Surrogate-model predictions

ML-estimated r2SCAN+rVV10 gives P4/mbm Nb₃B₂(100) deposited on R3̄m CuInO₂(011̄2) (remark: this method failed a lab check: work of separation) a work per unit area to separate the interface into two free surfaces of 3.1 J/m².
ML-estimated r2SCAN+rVV10 predicts that P6₃/mmc Zr₂InN(0001) deposited on P6₃/mmc SrIn₂P₂(0001) (remark: this method failed a lab check: work of separation) has a work per unit area to separate the interface into two free surfaces of 2.67 J/m².
ML-estimated r2SCAN+rVV10 gives the SnO₂(101)–In(101) interface (remark: this method failed a lab check: a work of adhesion's change between two substrates) a reversible work per unit area to separate the interface into two free surfaces of 1.35 J/m².
ML-estimated r2SCAN+rVV10 predicts that Pm-3m TlCl(110) on P-1 HfZrO4(001) [baddeleyite (001)] has a work per unit area to separate the interface into two free surfaces of 0.66 J/m².